Estimates, from a fitted model

For each compound: ML-estimated volume modulus [GPa]; ML-estimated energy of formation [eV/at.]; ML-estimated highest phonon frequency [cm⁻¹]
P₀.₆As₀.₄ is 29, -0.03, 420
tin ditelluride is 29, -0.21, 170
Zr₃CuO is 150, -1.29, 440
Cu₂ZnO₄ is 120, -0.95, 650
ZrTeSe is 34, -1.26, 250
Ta0.07W0.93B is 360, -0.40, 670
SrCr₄Sb₁₂ is 65, -0.20, 230
Mn4ReSe3O13 is 62, -1.55, 900
Ba3VO20 is 30, -1.05, 1300
La₁₅Zr₆CoSb₁₁ is 65, -1.02, 180
SbAl₂ is 58, -0.06, 310
GdNO₃ is 77, -1.96, 1200
Zr₂.₇Ni₂Al₀.₃ is 130, -0.47, 290
BrO₂ is 16, 0.04, 900
GdSbO₄ (space group Fm3̄m, cubic) is 150, -2.66, 760
Lu₂Pt₁.₄₆Ir₀.₅₄O₇ is 200, -2.22, 710